Source of all values: a machine-learned model estimating the named method's output, not calculations or measurements. Some random noise has been added.

The ML-estimated hybrid DFT (HSE06) functional places the interstitial-to-cluster binding energy for an extra Zr atom between lattice sites added to the PV cluster in diamond cubic Si (remark: all defects neutral) at 3.3 eV.
For a vacancy decorated with one Sn and three Be on adjacent substitutional sites in diamond-cubic germanium (Fd-3m, cubic) (remark: all defects neutral), we find the ML-estimated hybrid DFT (HSE06) overall binding energy to be 2.96 eV.
Method: ML-estimated hybrid DFT (HSE06); property: association energy (neutral pair from neutral constituents, > 0 is attractive); structure: a defect pair of a substitutional boron dopant and an aluminum interstitial (B_Ge–Al_i) in Ge; value: 0.9 eV.
Going by ML-estimated hybrid DFT (HSE06), the total binding energy (energy released on assembling the neutral cluster from isolated neutral defects) for a cluster of one Zn and three S substituted next to a vacancy in diamond cubic Si (Fd-3m) should be 10.04 eV.
The entry for a complex of one vacancy and two Sn on adjoining lattice sites in diamond-cubic Ge (Fd-3m) with interstitial F attached records the ML-estimated hybrid DFT (HSE06) trap binding energy (last interstitial only, all species neutral, positive if trapped) as 1.7 eV.
At the ML-estimated hybrid DFT (HSE06) level, the binding energy E_b (neutral defects, isolated defects minus complex) for the (F(Ge) + Cu(i)) complex in zinc-blende SiGe (an ordered alloy) is about 2.5 eV.
For one C atom in an interstitial position held at the vacancy-centred Bi4V cluster in diamond cubic Si (Fd-3m), we find the ML-estimated hybrid DFT (HSE06) trapping energy (energy released when the neutral cluster binds one more neutral interstitial) to be 0.4 eV.
ML-estimated hybrid DFT (HSE06) puts the total cluster binding energy for the AlGaV cluster in diamond cubic silicon (Fd-3m) (remark: all defects neutral) at 2.87 eV.
In the ML-estimated hybrid DFT (HSE06) description of a complex of one vacancy and two B and two Sn on adjoining lattice sites in Si (elemental silicon), the cluster binding energy (isolated neutral vacancy and dopants minus the neutral cluster) is 3.29 eV.
We consider the Pt interstitial attached to a single Si4V defect in Ge (remark: all defects neutral), for which the ML-estimated hybrid DFT (HSE06) interstitial trapping energy is 4.94 eV.
Here the binding energy (positive if they attract) (between neutral defects) for Co_Si–Sn_Si in diamond cubic silicon is given by ML-estimated hybrid DFT (HSE06) as about 0.1 eV.
For the Eb for neutral defects (positive means attraction) for interstitial F next to interstitial Nb in diamond-cubic Ge (Fd-3m), the ML-estimated hybrid DFT (HSE06) value is 1.43 eV.
Result for interstitial Al bound to a single Te2V defect in diamond-cubic Ge (Fd-3m), ML-estimated hybrid DFT (HSE06) level, capture energy (drop in energy on adding one neutral interstitial to the neutral cluster): about 3.40 eV.
